crystal, symmetry, theory, remark, highest phonon wavenumber at q = 0 (without LO–TO splitting) [1/cm]
K2Bi(CO3)2·4H2O, P21/c, ML-r²SCAN+U+rVV10, without LO-TO splitting, 3719